Calculated results with some random noise added

baddeleyite-type HfO2, one Sr atom in place of a host Hf atom immediately neighbouring the C-on-O substitution
functional: approximate HSE06
Fermi-level-dependent binding energy at mid-gap: 2.44 eV

α-Al2O3, O_i defect directly beside Cl at a site normally held by O
functional: approximate HSE06
binding energy of the complex formed via Cl_O(+1) + O_i(-2) → Cl_O–O_i(-1): 1.23 eV

SiC (P63mc), Li migration by the interstitial mechanism, 4H, charge +1
functional: approximate HSE06
migration enthalpy (within the (0 0 1) plane): 2.16 eV